{"formula": "lithium superoxide", "sg": "Immm, No. 71", "xc": "ML-r²SCAN", "shear modulus μ [GPa]": 28}
{"formula": "La4InGa2", "sg": "R-3m, No. 166", "xc": "ML-r²SCAN", "shear modulus μ [GPa]": 18}